Compound; Space group; Theory; Electron effective mass mn* (density of states) [m0]
C₃La₂Li₂O₆; P2; ML-r2SCAN meta-GGA; 6.5